## SmCoH5 (samarium cobalt hydride) in #71
ML-DFT-r2SCAN results
permittivity at 633 nm (ε1): 4.9

## Mg3Ti6Mn3Zn3Co2 in #166
ML-DFT-r2SCAN results
permittivity at 633 nm (ε1): 0.4

## Mg2Pd9Zn in P4/mmm
ML-DFT-r2SCAN results
permittivity at 633 nm (ε1): -7.4

## Ti3AsN2 in #194
ML-DFT-r2SCAN results
permittivity at 633 nm (ε1): -14.1

## MoPt4Cu intermetallic in #12
ML-DFT-r2SCAN results
permittivity at 633 nm (ε1): -9.5

## CdSc5Se4 (cadmium scandium selenide) in #20
ML-DFT-r2SCAN results
permittivity at 633 nm (ε1): -2.8

## Al4Ni24Ge3Te6Ir3 in C2/m
ML-DFT-r2SCAN results
permittivity at 633 nm (ε1): -7.0

## ordered Sr0.75Ca0.25NiSn0.5Ge1.5 in #157
ML-DFT-r2SCAN results
permittivity at 633 nm (ε1): 0.1

## Y39Si30B2Se3N in #187
ML-DFT-r2SCAN results
permittivity at 633 nm (ε1): 6.2

## ZrTiHf4 intermetallic in #155
ML-DFT-r2SCAN results
permittivity at 633 nm (ε1): 0.5

## Ni3RhPd intermetallic in #1
ML-DFT-r2SCAN results
permittivity at 633 nm (ε1): -15.8

## SrCaSi4 in I-4m2
ML-DFT-r2SCAN results
permittivity at 633 nm (ε1): -3.7

## LaRu12Si6 in R-3m
ML-DFT-r2SCAN results
permittivity at 633 nm (ε1): 1.7

## CaSc2Ti2CrGa in #99
ML-DFT-r2SCAN results
permittivity at 633 nm (ε1): 0.6

## La2Ga3Rh6Au4 intermetallic in #15
ML-DFT-r2SCAN results
permittivity at 633 nm (ε1): -4.2

## Mn2Rh intermetallic in #139
ML-DFT-r2SCAN results
permittivity at 633 nm (ε1): 4.4

## La4SiCS2 in #10
ML-r2SCAN+rVV10 results
permittivity at 633 nm (ε1): 4.5

## HfZr2Ru3 intermetallic in #123
ML-DFT-r2SCAN results
permittivity at 633 nm (ε1): 5.5

## FeV6Si (iron vanadium silicide) in #225
ML-DFT-r2SCAN results
permittivity at 633 nm (ε1): -4.9

## ScAlNi5As3 (scandium aluminum nickel arsenide) in #166
ML-DFT-r2SCAN results
permittivity at 633 nm (ε1): 1.1

## HfZrAlCo5B6 in Amm2
ML-DFT-r2SCAN results
permittivity at 633 nm (ε1): 2.6

## LaMg6Zn2 in P4/mmm
ML-DFT-r2SCAN results
permittivity at 633 nm (ε1): -20.5

## LaMg5Sn2 intermetallic in #71
ML-DFT-r2SCAN results
permittivity at 633 nm (ε1): -1.4

## Zr5Ir2Ag2 intermetallic in #64
ML-DFT-r2SCAN results
permittivity at 633 nm (ε1): -2.7

## Ca2Pt4GeAs3 in #115
ML-DFT-r2SCAN results
permittivity at 633 nm (ε1): -5.1

## Cu2TiAl intermetallic in #123
ML-DFT-r2SCAN results
permittivity at 633 nm (ε1): 1.7

## AcNiSb3 in Pbcm
ML-DFT-r2SCAN results
permittivity at 633 nm (ε1): 0.8

## Ba3Ho6Ge15Pd7 in I4mm
ML-DFT-r2SCAN results
permittivity at 633 nm (ε1): 0.9

## Y2NiSi10 in I4/mmm
ML-DFT-r2SCAN results
permittivity at 633 nm (ε1): -2.5

## NaIrB (sodium iridium boride) in #164
ML-DFT-r2SCAN results
permittivity at 633 nm (ε1): 5.4

## TiMnRhPt in F-43m
ML-DFT-r2SCAN results
permittivity at 633 nm (ε1): 6.9

## La2AgSn6Au3C8 in #139
ML-DFT-r2SCAN results
permittivity at 633 nm (ε1): 1.4